# ML estimates for possibly hypothetical materials (not simulated directly)

| crystal | space group | method | maximum plasma frequency [eV] |
|---|---|---|---|
| PtPd4AlSn2 | #166 | ML-r2SCAN | 6.51 |
| TiCu7Ge5 | #44 | ML-r2SCAN | 4.32 |
| Mo2Sc7Rh2 | #12 | ML-r2SCAN | 2.32 |
| ZrCoSn | #62 | ML-r2SCAN | 2.35 |
| Y4AlZnCd3Ag3 | #8 | ML-r2SCAN | 3.87 |
| Ba10Ag3As3 | #189 | ML-r2SCAN | 1.48 |
| FePd6Au2 | #12 | ML-r2SCAN | 4.74 |
| ZrRhSi2 | #55 | ML-r2SCAN | 3.08 |
| VMoN2 | #194 | ML-r2SCAN | 4.06 |
| BaYCa2Pt | P4/mmm | ML-r2SCAN | 2.72 |
| Er5Ta2Pd | #140 | ML-r2SCAN | 2.48 |
| ZrSc12Co6Ni2Sn2 | #9 | ML-r2SCAN | 1.70 |
| Sr3MoC3 | P63/m | ML-r2SCAN | 2.54 |
| Ca6GaAg5 | Cmmm | ML-r2SCAN | 4.97 |
| Li2VCuBi5 | #40 | ML-r²SCAN+rVV10 | 3.83 |
| Mg2HfZn6 | Immm | ML-r2SCAN | 6.10 |
| Ti5VC6 | C2/m | ML-r2SCAN | 4.35 |
| Mg3MnAl9Ni8Mo2 | #139 | ML-r2SCAN | 3.25 |
| Y2AgSi2 | #127 | ML-r2SCAN | 3.66 |
| YPd3Ge7 | #167 | ML-r2SCAN | 3.38 |
| La4SbSe2O | Imma | ML-r²SCAN+rVV10 | 2.76 |
| MgTi2V4Ir5Rh3 | #123 | ML-r2SCAN | 4.58 |
| ScCo3Si2 | #74 | ML-r2SCAN | 3.69 |
| Y3Al2Ga9 | #140 | ML-r2SCAN | 4.57 |
| PdCu2Nb8 | #57 | ML-r2SCAN | 3.74 |
| NiIr2Fe4 | #139 | ML-r2SCAN | 4.74 |
| ordered La2InTe0.5S0.5 | #74 | ML-r²SCAN+rVV10 | 2.56 |
| Zr3S | #123 | ML-r2SCAN | 3.99 |
| ZrPd2Al3 | C2/c | ML-r2SCAN | 3.50 |
| V5CGe2 | #6 | ML-r2SCAN | 2.70 |
| MoBaScS3 | P21/m | ML-r2SCAN | 2.86 |
| Zr3O | Pnma | ML-r2SCAN | 2.39 |